## F12 Mo1 S2 (space group Pnnm, orthorhombic)
ML-r²SCAN+SOC results
conduction-band spin splitting: 0.0 meV